# Output of a DFT surrogate for possibly hypothetical materials (not calculations)

When a-Te-Ta (8 at.% Ta, balance Te) is calculated with ML-r2SCAN+rVV10 (remark: a learned potential made the glass), the E-modulus is 20.1 GPa.
When a-Si-Nb-Al-Ti-O (cation ratio Si:Nb:Al:Ti = 61:27:7:5) is calculated with ML-r2SCAN+rVV10 (remark: a learned potential made the glass), the E-modulus is 61 GPa.
We ran ML-r²SCAN on Fe-Ca-Ta metallic glass (32 at.% Ca and 10 at.% Ta, balance Fe) (remark: a learned potential made the glass; the modulus is about 15% above a fully relaxed glass's) and found that its E-modulus is 48.5 GPa.
We ran ML-r2SCAN+rVV10 on a-Zr14.7Si10.5Hf9.8O55.3N9.8 (remark: a learned potential made the glass) and found that its E-modulus is 126 GPa.
When a-Si-Sr-O (cation ratio Si:Sr = 75:25) is calculated with ML-r2SCAN+rVV10 (remark: a learned potential made the glass), the E-modulus is 62 GPa.
When a-C-Si-N-O (29 at.% Si, 12 at.% N and 4 at.% O, balance C, 2.955 g/cc) is calculated with ML-r2SCAN+rVV10 (remark: a learned potential made the glass), the E-modulus is 294 GPa.
When Ca-Ni-Zr-B metallic glass (24 at.% Ni, 19 at.% Zr and 9 at.% B, balance Ca) is calculated with ML-r²SCAN (remark: a learned potential made the glass; the modulus is about 15% above a fully relaxed glass's), the E-modulus is 29.1 GPa.
We ran ML-r2SCAN+rVV10 on amorphous Zr86Sb10Bi4 oxide (remark: a learned potential made the glass) and found that its E-modulus is 130 GPa.
We ran ML-r2SCAN+rVV10 on amorphous Al42Si34Ge24 oxide (remark: a learned potential made the glass) and found that its E-modulus is 81 GPa.
We ran ML-r2SCAN+rVV10 on a-Sn-Ge-Zn-O (cation ratio Sn:Ge:Zn = 65:18:17) (remark: a learned potential made the glass) and found that its E-modulus is 113 GPa.
We ran ML-r2SCAN+rVV10 on a-B-Ba-O (cation ratio B:Ba = 81:19) (remark: a learned potential made the glass) and found that its E-modulus is 43.1 GPa.
We ran ML-r2SCAN+rVV10 on a-Sb-Se (38 at.% Se, balance Sb) (remark: a learned potential made the glass) and found that its E-modulus is 25.6 GPa.